These calculated values have been blurred a little, so none is exact.

Here the barrier to long-range migration in three dimensions for interstitial Mn diffusion in rhombohedral lithium tantalate (2+ charge state, unpaired electrons: 5) is given by approximate r2SCAN as about 3.07 eV.
What does approximate HSE06 give for the barrier to long-range migration in three dimensions of migration of the Sn(Si)–Va(Si) pair in diamond-cubic silicon (neutral charge state) (remark: In r2SCAN, at the lowest form, the triplet lies only +0.04 eV from the closed shell before it relaxes, and it has a path only in the smaller cell)? 1.69 eV.
Note on interstitial In diffusion in zircon-type hafnium silicate (1+ charge state): migration barrier along [0 0 1] with approximate r2SCAN is 0.80 eV.
Going by approximate HSE06, the barrier to long-range migration in three dimensions for interstitial O diffusion in zinc-blende boron nitride (neutral charge state) should be 2.4 eV.
The approximate r2SCAN functional places the migration barrier within the (0 0 1) plane for interstitial La diffusion in anatase titanium dioxide (3+ charge state) at 1.19 eV.
Entry for migration of the F(O)–Va(O) pair in tetragonal tin monoxide (1+ charge state): approximate r2SCAN migration barrier within the (0 0 1) plane = about 1.38 eV.
For migration of the La(Y)–Va(Y) pair in bixbyite yttrium oxide (3- charge state), approximate r2SCAN gives the barrier to long-range migration in three dimensions as about 2.73 eV.
For a system consisting of interstitial Ag diffusion in ordered ferroelectric Hf0.5Zr0.5O2 (1+ charge state), the approximate r2SCAN migration barrier along [1 0 0] is 0.64 eV.
For Na migration by the interstitial mechanism in Si3N4 (P63/m, β-phase, charge +1), approximate r2SCAN gives the migration barrier along [0 0 1] as about 0.11 eV.
Within approximate r2SCAN, the migration barrier within the (0 0 1) plane for Cr migration by the interstitial mechanism in SnO (P4/nmm, tetragonal, charge +1, unpaired electrons: 3) (remark: If the spin changes on the way, to 5 unpaired electrons, the barrier in r2SCAN could be as low as 1.24 eV; If the spin changes on the way, to 5 unpaired electrons, the barrier in HSE06 could be as low as 1.06 eV) comes to 1.32 eV.
